Neural-network predictions (not calculations)

ML-r²SCAN with hybrid band edges gives a-B0.8Ta0.2O1.7 in contact with GaN (remark: a learned potential made the glass; this method failed a lab check) an electron barrier of 2.57 eV.
ML-r²SCAN gives S12Si5 (space group P4/n) an energy of formation of -0.64 eV/atom.
ML-r²SCAN predicts that crystalline NbZrC2 on amorphous ZrO2 (remark: a learned potential made the glass; this method failed a lab check) has an effective work function of 3.97 eV.
ML-r²SCAN+rVV10 with HSE06 band edges gives Ca on Dy's site in RbDyS2 (space group R-3m) (in the growth that favours it most) (remark: further charges may be stable) a formation energy with Fermi level in mid gap of -0.04 eV.
ML-r²SCAN, quasi-harmonic to first order gives GdInSi2 (space group P4/mmm) a mean linear thermal expansion at 300 K by r2SCAN of 16.2 10⁻⁶/K.
ML-r²SCAN on a learned potential's paths gives C vacancy hopping in Ti3NbAu2C2 (space group P3m1) (path: the easiest) a migration barrier of 3.00 eV.
ML-r²SCAN+U, with HSE06's ε∞ gives Mg2TiO3 (space group Immm) a static permittivity of 11.7.
ML-r²SCAN+rVV10 gives the Ibam SiSe2 (110)/Pm-3m BaSnO3 (100) interface (remark: this method failed a lab check) a work of separation of 0.34 J/m².
ML-r²SCAN gives the (100) surface of SrAuCd (space group Pnma) a work function of 2.41 eV.
ML-vdW-DF-cx predicts that LaSbS3 (space group R3m) has a predicted band gap of 1.06 eV.
an ML model of the study of adsorption in HSE06 (starting from r²SCAN+rVV10's structures) gives the (011) surface plane of nickel monosilicide (space group Pnma) an adsorption energy of O by HSE06 of -0.23 eV.
ML-r²SCAN with HSE06 band edges predicts that PtIn2 on H-terminated diamond(110) (remark: this method failed a lab check) has an electron barrier of 4.91 eV.
ML-r²SCAN+rVV10 predicts that Li4Cu (space group R-3m) has a bulk modulus of 20.9 GPa.
ML-r²SCAN predicts that Sr8Co8SiGe7 (space group Cmm2) has a phonon-limited resistivity at 300 K of 107 μΩ cm.
ML-r²SCAN predicts that Al3TaO7 (space group P-1) has a static permittivity of 16.5.
ML-r²SCAN with hybrid band edges gives a-Sc2O3 in contact with InSb (remark: a learned potential made the glass; this method failed a lab check) an electron barrier of 3.16 eV.
ML-r²SCAN predicts that KAlH3 (space group Imm2) has an energy of formation of -0.23 eV/atom.
ML-r²SCAN+D4 predicts that W5SeS (space group I4mm) has a shear modulus of 64 GPa.
an ML model of a learned potential predicts that melt-quenched amorphous SiYAlTiOxNy (Si:Y:Al:Ti = 47:27:20:6, O:N = 70:30) has a density of 3.55 g/cm³.
ML-HSE06+SOC gives GaAs0.5625Sb0.4375/In0.25Al0.75As0.5625Sb0.4375 on In0.75Al0.25As(001) (remark: this method failed a lab check) a hole barrier from the first layer into the second of 0.41 eV.
ML-r²SCAN with HSE06 band edges predicts that a Sr monovacancy in SrCaSc2O5 (space group P2_1) (defect formation energy minimized over growth conditions) (remark: further charges may be stable) has a formation energy with Fermi level in mid gap of 0.10 eV.
ML-HSE06+SOC predicts that CdSe0.3125Te0.6875/In0.75Al0.25As0.75Sb0.25 on InAs(001) (remark: this method failed a lab check) has a hole barrier from the first layer into the second of -0.21 eV.
ML-r²SCAN predicts that K5Al3Ge3O13 (space group C2) has a hole mass of 11.1 m_e.
ML-HSE06 predicts that IrGaCrO6 (space group P4_2nm) has a predicted band gap of 0.74 eV.
ML-DD-RSH-CAM predicts that antisite S on the Se sublattice in Na2In2SeS3 (space group C2) (remark: further charges may be stable) has a transition level above valence band (+1/0) of 0.55 eV.
ML-HSE06 gives La3YTe4O14 (space group R-3m) an energy of formation of -2.19 eV/atom.
ML-r²SCAN+rVV10 with HSE06 band edges gives the Fm-3m LiCl (100)/P3_221 SiO2 (10-10) heterojunction a valence offset (film less substrate) of 0.97 eV.
ML-r²SCAN with HSE06's shift predicts that melt-quenched amorphous Si0.08Te0.64S0.28 (remark: a learned potential made the glass; this method failed a lab check) has a predicted Tauc gap of 0.64 eV.
ML-r²SCAN gives the (100) surface of Hf6InCu6Au (space group C2/m) a surface energy of 1.82 J/m2.
an ML model of a dielectric-dependent hybrid+SOC predicts that a SrGeO3/AgTaO3 heterostructure on a (001) BiScO3 substrate (remark: this method failed a lab check) has an electron barrier from the first layer into the second of 1.45 eV.
ML-r²SCAN predicts that CaZr(SO4)3 (space group R3c) (at 300 K) has an isotopically pure lattice thermal conductivity of 0.69 W/(m K).
ML-r²SCAN+rVV10 predicts that WC-terminated W2C (110) with a Zn (0001) overlayer (remark: this method failed a lab check) has a work of separation of 2.66 J/m².